ML-r²SCAN+U gives magnesium orthoarsenate [Cmc2<sub>1</sub>, #36] a m<sub>e</sub>* of 0.43 m_0.
ML-r2SCAN meta-GGA predicts that β′-gadolinium molybdate has a m<sub>e</sub>* of 2.55 m_0.
ML-r2SCAN meta-GGA predicts that TlUO<sub>2</sub>(CO<sub>3</sub>) [I4/m, #87] has a m<sub>e</sub>* of 18.7 m_0.
ML-r²SCAN+rVV10 gives GaPrP₂Se₆ [P2₁/c] a m<sub>e</sub>* of 1.01 m_0.
ML-r²SCAN+rVV10 predicts that Ca<sub>2</sub>SnBr<sub>6</sub> [R-3m, #166] has a m<sub>e</sub>* of 0.77 m_0.
ML-r²SCAN+rVV10 gives C<sub>3</sub>H<sub>10</sub>N<sub>9</sub>NaO<sub>5</sub> [Pc, #7] a m<sub>e</sub>* of 16.7 m_0.
ML-r2SCAN meta-GGA predicts that Zn<sub>3</sub>BiGaO<sub>6</sub> [R3m, #160] has a m<sub>e</sub>* of 0.50 m_0.
ML-r²SCAN+rVV10 gives Hg<sub>2</sub>S<sub>3</sub>Br<sub>6</sub>O<sub>8</sub> [Cc, #9] a m<sub>e</sub>* of 1.32 m_0.
ML-r²SCAN+rVV10 gives Sr<sub>7</sub>Pa<sub>7</sub>Ag<sub>7</sub>Sn<sub>2</sub>SeS<sub>29</sub> [Cm, #8] a m<sub>e</sub>* of 14.3 m_0.
ML-r²SCAN+rVV10 predicts that Tl<sub>3</sub>RhF<sub>7</sub> [P1, #1] has a m<sub>e</sub>* of 8.2 m_0.
ML-r2SCAN meta-GGA gives Ba<sub>6</sub>Ca<sub>7</sub>H<sub>26</sub> [C2/m, #12] a m<sub>e</sub>* of 1.05 m_0.
ML-r2SCAN meta-GGA predicts that Cd(PF6)Br [R3m] has a m<sub>e</sub>* of 0.58 m_0.
ML-HSE06 with spin-orbit coupling where it matters, over all directions gives ZnIn2SiN4 [I-42m] a m<sub>e</sub>* of 0.203 m_0.
ML-r²SCAN+rVV10 predicts that Ta<sub>2</sub>Tl<sub>3</sub>Cu<sub>9</sub>Se<sub>2</sub>S<sub>8</sub> [P3, #143] has a m<sub>e</sub>* of 0.83 m_0.
ML-r2SCAN meta-GGA gives Zn<sub>2</sub>Pd<sub>3</sub>O<sub>8</sub> [P2/c, #13] a m<sub>e</sub>* of 1.42 m_0.
ML-r2SCAN meta-GGA predicts that La<sub>3</sub>ScZr<sub>4</sub>O<sub>14</sub> [P6<sub>3</sub>/mmc, #194] has a m<sub>e</sub>* of 1.15 m_0.
ML-r2SCAN meta-GGA gives tetragonal tungsten bronze Ba<sub>3</sub>ZrTa<sub>4</sub>O<sub>15</sub> a m<sub>e</sub>* of 0.74 m_0.
ML-r2SCAN meta-GGA gives Ra<sub>2</sub>YbNbO<sub>6</sub> [Fm-3m, #225] a m<sub>e</sub>* of 17.0 m_0.
ML-r2SCAN meta-GGA predicts that CsP2BrO8 [C2/m] has a m<sub>e</sub>* of 1.44 m_0.
ML-r²SCAN+rVV10, without spin-orbit coupling, over all directions gives Sr4Sc2O6Te [I4/mmm] a m<sub>e</sub>* of 0.70 m_0.
ML-r2SCAN meta-GGA predicts that NaGd4Zn2O4F9 [Cmc21] has a m<sub>e</sub>* of 0.71 m_0.
ML-r²SCAN+rVV10 predicts that KNaCu<sub>6</sub>S<sub>4</sub> [P-3m1, #164] has a m<sub>e</sub>* of 0.43 m_0.
ML-r²SCAN+rVV10 gives K<sub>7</sub>SrGd<sub>7</sub>Y<sub>2</sub>S<sub>18</sub> [C2/m, #12] a m<sub>e</sub>* of 0.74 m_0.
ML-r²SCAN+rVV10 predicts that As2S3 [R-3m] has a m<sub>e</sub>* of 0.236 m_0.
ML-r²SCAN+rVV10 predicts that CsScBr<sub>3</sub> [P-1, #2] has a m<sub>e</sub>* of 4.1 m_0.
ML-r²SCAN+rVV10 predicts that ScZn<sub>5</sub>Ga<sub>2</sub>CuPbS<sub>11</sub> [P2/m, #10] has a m<sub>e</sub>* of 0.76 m_0.
ML-r²SCAN+rVV10 predicts that TlAu<sub>3</sub>S<sub>2</sub> [P-3m1, #164] has a m<sub>e</sub>* of 0.33 m_0.
ML-r²SCAN+rVV10 gives ZnPd<sub>3</sub>F<sub>8</sub> [P1, #1] a m<sub>e</sub>* of 5.8 m_0.
ML-r2SCAN meta-GGA predicts that MgCuGaF<sub>6</sub> [P-3m1, #164] has a m<sub>e</sub>* of 0.54 m_0.
ML-r²SCAN+U predicts that Mn<sub>3</sub>GeO<sub>7</sub> [P2<sub>1</sub>/m, #11] has a m<sub>e</sub>* of 2.9 m_0.
ML-r²SCAN+U gives MoPO4·H2O [C2/c] a m<sub>e</sub>* of 3.4 m_0.
ML-r²SCAN+rVV10 gives YI3 [R-3] a m<sub>e</sub>* of 1.60 m_0.